Learned estimates of DFT results for materials that may not exist.

## P4/nmm ZrSiSe(001) on P42/mnm MgTa2O6(100)
ML-r2SCAN+rVV10 with HSE06 band edges results
remark: this method failed a lab check
n-type Schottky barrier height: 0.4 eV